Source of all values: a machine-learned model estimating the named method's output, not calculations or measurements. Some random noise has been added.

Our ML-estimated r²SCAN estimate of the interface segregation energy for B at an interstitial site at the junction of amorphous Ga2O3 and Si(100) (remark: an idealized interface; a learned potential made the glass) is -1.4 eV.
The ML-estimated HSE data give the incremental interstitial binding energy for the Hf interstitial bound to a dopant-vacancy complex of composition MgV in diamond-cubic Ge (remark: all defects neutral) as 3.0 eV.
ML-estimated r²SCAN predicts the interface segregation energy (referenced to the dopant inside the semiconductor, negative if the best interface site attracts it) for the Na_i defect at the interface that Ge(110) forms with TiNi2Ga (remark: an idealized interface) to be -0.6 eV.
The ML-estimated HSE functional places the stepwise interstitial binding energy for the Ag_i defect trapped by a vacancy whose nearest neighbours include two Sn in diamond-cubic Ge (remark: all defects neutral) at about 2.6 eV.
The value we adopt for the ML-estimated r²SCAN minimum segregation energy (interface minus semiconductor interior, at the most favourable site) of an interface between Ti2Ga3 and Si(111) containing interstitial Cr (remark: an idealized interface) is -2.9 eV.
The table lists the ML-estimated r²SCAN best-site segregation energy for the ZrSi2 (C49)/SiGe(110) interface with an extra vanadium atom between lattice sites (remark: an idealized interface) as about -2.4 eV.
Modelling the Os/Ge(100) interface with Sn occupying one Ge site (remark: an idealized interface) with ML-estimated r²SCAN, one finds that the dopant segregation energy (best interface site relative to the semiconductor interior, negative if the interface is preferred) is -0.1 eV.
In the case of interstitial silver adjacent to interstitial platinum in cubic boron arsenide (F-43m, No. 216), the binding energy E_b (neutral pair from neutral constituents, positive = bound) from ML-estimated HSE is 1.70 eV.
We report the ML-estimated HSE sequential binding energy (energy with which the preformed neutral cluster holds one further neutral interstitial) for the Nb interstitial added to the vacancy-dopant cluster Be3V in diamond cubic Si as 2.63 eV.
ML-estimated r²SCAN segregation energy (negative when the best interface site is more stable than a site inside the semiconductor) for an extra Zn atom between lattice sites at the interface of Mg on Si(110) (remark: an idealized interface): -2.20 eV.
Note that the ML-estimated HSE total binding energy for the vacancy-dopant cluster As3V in diamond-cubic germanium (remark: all defects neutral) is about 4.2 eV.
In ML-estimated r²SCAN, the segregation energy per dopant atom associated with the Cl interstitial at the interface between Mo3Si (A15) and Si(110) (remark: an idealized interface) is about -2.84 eV.
